# A fitted model's guesses for materials that may not exist

crystal & theory & remark & result \\
\hline
In0.3125Al0.6875As0.4375Sb0.5625/InAs on InP(001) & ML-HSE06 + SOC & this method failed a lab check & valence band step from InAs to In$_{0.3125}$Al$_{0.6875}$As$_{0.4375}$Sb$_{0.5625}$ 0.18 eV \\
AlSb$_{0.5}$As$_{0.5}$/Ga$_{0.375}$In$_{0.625}$As heterostructure on GaSb(001) & ML-HSE06 + SOC & this method failed a lab check & valence band step from In$_{0.625}$Ga$_{0.375}$As to AlAs$_{0.5}$Sb$_{0.5}$ -0.12 eV \\
In0.625Al0.0625Ga0.3125As/AlAs0.125Sb0.875 on In0.425Ga0.575As(001) & ML-HSE06 + SOC & this method failed a lab check & valence band step from AlAs$_{0.125}$Sb$_{0.875}$ to In$_{0.625}$Al$_{0.0625}$Ga$_{0.3125}$As -0.39 eV \\
InP/In$_{0.5}$Al$_{0.5}$As$_{0.5625}$Sb$_{0.4375}$ heterostructure on InAs(001) & ML-HSE06 + SOC & this method failed a lab check & valence band step from In$_{0.5}$Al$_{0.5}$As$_{0.5625}$Sb$_{0.4375}$ to InP -0.37 eV \\
ZnO/Al0.3125Ga0.6875N on AlN(0001) & ML-HSE06 + SOC & this method failed a lab check & valence band step from Al$_{0.3125}$Ga$_{0.6875}$N to ZnO 0.38 eV \\
In$_{0.5}$Ga$_{0.5}$Sb$_{0.9375}$P$_{0.0625}$/AlSb$_{0.625}$P$_{0.375}$ heterostructure on InP(001) & ML-HSE06 + SOC & this method failed a lab check & valence band step from AlP$_{0.375}$Sb$_{0.625}$ to In$_{0.5}$Ga$_{0.5}$Sb$_{0.9375}$P$_{0.0625}$ 0.96 eV \\
Si0.8125Ge0.09375Sn0.09375/Si0.5Ge0.5 on Si0.75Ge0.25(001) & ML-HSE06 + SOC & this method failed a lab check & valence band step from Si$_{0.5}$Ge$_{0.5}$ to Si$_{0.8125}$Ge$_{0.09375}$Sn$_{0.09375}$ -0.04 eV \\
Ge$_{0.09375}$Si$_{0.90625}$/Ge$_{0.71875}$Si$_{0.28125}$ heterostructure on Ge(001) & ML-HSE06 + SOC & this method failed a lab check & valence band step from Si$_{0.28125}$Ge$_{0.71875}$ to Si$_{0.90625}$Ge$_{0.09375}$ -0.30 eV \\